| Formula | Space group | Case | Theory | Remark | Result |
|---|---|---|---|---|---|
| non-crystalline Al0.43Si0.42Ti0.15Ox | - | - | ML-DFT (r2SCAN) | a learned potential made the glass | formation energy per atom -3.02 eV per atom |
| HfCuCo | I4/mmm | Cu and Co on each other's sites, charge: 0 | ML-DFT (r2SCAN) | - | E_f (close antisite pair) 0.16 eV |